| Crystal | Symmetry | System | Functional | Ionization potential (IP) [eV] |
|---|---|---|---|---|
| TaVO₄F₂ | Cc, monoclinic | (010) face, from the bulk band edges | ML-HSE | 10.10 |
| CuScSe2 | Pna21 | (310) surface, from the bulk band edges | ML-HSE | 6.00 |